Estimates from a network trained on simulations:

At the ML-r2SCAN+U level, the (010) surface of Sr<sub>2</sub>NiWO<sub>6</sub> [P2<sub>1</sub>/c] (from the bulk band edges) shows an ionization energy of 6.62 eV.
At the ML-HSE06 level, the (110) surface of Ca<sub>4</sub>PNSe [Cmcm] (from the bulk band edges) shows an ionization energy of 2.34 eV.
At the ML-r2SCAN+U level, the (010) surface of Ba2AsO4 [Amm2] (from the bulk band edges) shows an ionization energy of 3.97 eV.
According to ML-HSE06, the (210) surface of KAu [P2<sub>1</sub>3] (from the bulk band edges) has an ionization energy of 3.44 eV.